Approximate values: calculated results with some random noise added.

In the case of monolayer ZrSe2 on Au(110), the work of separation without relaxation from approximate r2SCAN+rVV10 is about 0.69 J m⁻².
In the case of monolayer TiS3 on Hf(0001) (remark: the sheet didn't stay whole), the work of separation without relaxation from approximate r2SCAN+rVV10 is 6.91 J m⁻².
The approximate r2SCAN+rVV10 functional places the work of separation without relaxation for HfS$_{2}$ monolayer supported on Mo(100) (remark: the sheet didn't stay whole) at about 2.96 J m⁻².
The approximate r2SCAN result for the ideal work of separation with unrelaxed surfaces of BeZr on amorphous ZrO2 (remark: a learned potential made the glass) is 4.58 J m⁻².
